amorphous B86Si14 oxide / ML-r²SCAN with HSE06's shift (remark: a learned potential made the glass; this method failed a lab check) / estimated optical band gap Eg from the Tauc plot 8.0 eV
Bi0.22Si0.28Se0.5 glass / ML-r²SCAN with HSE06's shift (remark: a learned potential made the glass; this method failed a lab check) / estimated optical band gap Eg from the Tauc plot 1.4 eV
Ge0.11Si0.1Te0.13Se0.66 glass / ML-r²SCAN with HSE06's shift (remark: a learned potential made the glass; this method failed a lab check) / estimated optical band gap Eg from the Tauc plot 1.4 eV
amorphous Ti51Bi19La19Ta11 oxide / ML-r²SCAN with HSE06's shift (remark: a learned potential made the glass; this method failed a lab check) / estimated optical band gap Eg from the Tauc plot 3.9 eV
Ge0.21As0.27Se0.24S0.28 glass / ML-r²SCAN with HSE06's shift (remark: a learned potential made the glass; this method failed a lab check) / estimated optical band gap Eg from the Tauc plot 1.6 eV
amorphous Te63Al37 oxynitride with 44% N / ML-r²SCAN with HSE06's shift (remark: a learned potential made the glass; this method failed a lab check) / estimated optical band gap Eg from the Tauc plot 2.8 eV
ZnAlOxNy glass (Zn:Al = 92:8, O:N = 38:62) / ML-r²SCAN with HSE06's shift (remark: a learned potential made the glass; this method failed a lab check) / estimated optical band gap Eg from the Tauc plot 1.9 eV
Ta0.41Ti0.37B0.22O2.095 glass / ML-r²SCAN with HSE06's shift (remark: a learned potential made the glass; this method failed a lab check) / estimated optical band gap Eg from the Tauc plot 4.3 eV